# A fitted model's guesses for real and hypothetical materials (not calculations)

We ran ML-r2SCAN+rVV10 on the Os(0001)/WSi₂(101) (molybdenum disilicide structure) interface (remark: this method failed a lab check) and found that its work of separation is 4.59 J/m².
We ran ML-r2SCAN+rVV10 on Rh(001) on TaN-ended TaN(0001) (ε-TaN structure) (remark: this method failed a lab check) and found that its work of separation is 3.33 J/m².
We ran ML-r2SCAN+rVV10 on Sr(111) on Co-ended CoSi(111) (FeSi structure) (remark: this method failed a lab check) and found that its work of separation is 2.35 J/m².
When Au(111) on V-ended V2AlC(0001) (211 MAX structure) is calculated with ML-r2SCAN+rVV10 (remark: this method failed a lab check), the work of separation is 4.22 J/m².